formula, symmetry, theory, magnetisation [T]
intermetallic Sr5NiGa2, No. 140, ML-r²SCAN+rVV10, 0.020
Ir8Mo6CuGa12Y6, No. 5, ML-r2SCAN meta-GGA, 0.021
C20Rb30MnN16O4S2, No. 2, ML-r²SCAN+rVV10, 0.034
GdBi16YAs6Te18, P1, ML-r²SCAN+rVV10, 0.053
intermetallic MoCoFe4, No. 216, ML-r2SCAN meta-GGA, 1.637
intermetallic MoCrIr2, No. 25, ML-r2SCAN meta-GGA, 0.007
Bi6Co3V12Sb3O50, No. 12, ML-r²SCAN+U, 0.050
Mn12Hf11O33(SeO3), P1, ML-HSE06 hybrid DFT, 0.026